| Formula | Symmetry | System | Method | Remark | Result |
|---|---|---|---|---|---|
| magnesium cadmium zinc selenide (MgCd2ZnSe4) | I-4 | Eu on the Mg site, in the growth that favours it most | ML-r2SCAN+rVV10 with HSE06 band edges | further charges may be stable | formation energy with Fermi level in mid gap 1.1 eV |
| Sr3Al2As4 | C2/c | - | ML-r2SCAN+rVV10 | - | hole mass 0.4 m_e |